Output of a DFT surrogate for possibly hypothetical materials.

| compound | method | remark | static dielectric constant |
|---|---|---|---|
| amorphous In27.7Al6.6Si4.7O60.9 | ML-r2SCAN | a learned potential made the glass | 13.4 |